{"formula": "EuAuIn intermetallic", "sg": "Pnma, #62", "case": "Au–In antisite pair, charge: 0", "xc": "ML-r2SCAN", "energy to exchange two nearby atoms [eV]": 0.58}
{"formula": "amorphous Sb17Ge19Se36Te28", "xc": "ML-r²SCAN+rVV10", "remark": "a learned potential made the glass", "density [g/cm³]": 5.07}
{"formula": "ZrCr₂/Cd₂SeTe(001) interface", "xc": "ML-r2SCAN", "interface energy [J/m²]": 0.02}
{"formula": "Ba₃Be₆MoPd₃F₂₇", "sg": "C2/m, #12", "xc": "ML-HSE06", "predicted band gap [eV]": 2.03}
{"formula": "PtSn/ZnO(0001) interface", "xc": "ML-r2SCAN", "interface energy [J/m²]": 1.30}
{"formula": "(010) ordered Mg₀.₇₅Zn₀.₂₅ surface", "sg": "Cmcm, #63", "xc": "ML-r2SCAN", "work function [eV]": 3.72}
{"formula": "Na5Mn24", "sg": "I-43m", "xc": "ML-r2SCAN", "bulk modulus [GPa]": 47.2}
{"formula": "CsKNa₂ZrTe₄", "sg": "C222, #21", "xc": "ML-r²SCAN+rVV10", "hole mass [m_e]": 1.20}